{"compound": "amorphous Al67Sr27Hf6 oxide", "method": "ML-r2SCAN", "remark": "a learned potential made the glass", "static relative permittivity ε_r": 10.1}
{"compound": "Ga4Si", "space_group": "C2/m", "system": "Si diffusing interstitially, path: the easiest", "method": "ML-r2SCAN on a learned potential's paths", "migration energy [eV]": 0.31}
{"compound": "amorphous Si84La7Y7Sc2 oxide", "method": "ML-r2SCAN", "remark": "a learned potential made the glass", "predicted bandgap with tail states [eV]": 4.68}
{"compound": "β-Ga1.5Al0.5O3/β-Al0.25In0.25Ga1.5O3 heterojunction (substrate: β-AlGaO3(010))", "method": "an ML model of a dielectric-dependent hybrid with spin–orbit coupling", "remark": "this method failed a lab check", "hole barrier from β-Al0.5Ga1.5O3 into β-Al0.25In0.25Ga1.5O3 [eV]": 0.01}
{"compound": "TiNiTe3", "space_group": "C2/m", "method": "ML-r2SCAN", "predicted band-gap energy [eV]": 0.00}
{"compound": "a-SiO2/TiO_x/a-HfO2 (10.9×10¹⁴ Ti atoms/cm² in the interlayer)", "method": "ML-r2SCAN", "remark": "a learned potential made the glass; this method failed a lab check; the HfO2 is largely crystalline", "threshold voltage shift [V]": -0.090}
{"compound": "interface between V3Pt and 3C-SiC (110)", "method": "ML-r2SCAN with HSE06 band edges", "remark": "this method failed a lab check", "φ_Bn [eV]": 0.42}
{"compound": "Sr3AlSb3", "space_group": "C2/m", "method": "ML-r2SCAN+rVV10", "predicted band-gap energy [eV]": 0.73}
{"compound": "Na2MnZr2S6", "space_group": "C2/m", "method": "ML-r2SCAN", "r2SCAN high-frequency relative permittivity": 6.35}
{"compound": "TaFePt2", "space_group": "I4/mmm", "system": "(112) facet", "method": "ML-RPBE", "energy of adsorption of CO (GGA-RPBE) [eV]": -1.31}
{"compound": "ordered Mg0.5Hg0.5Te", "space_group": "I-42d", "system": "Li dopant on a Hg site (LiHg)", "method": "ML-r2SCAN+rVV10 with HSE06 band edges", "remark": "further charges may be stable", "ε(0/−1) − E_v [eV]": 0.08}
{"compound": "CaNi2P4", "space_group": "Fddd", "method": "ML-r2SCAN", "formation energy from the elements [eV atom⁻¹]": -0.70}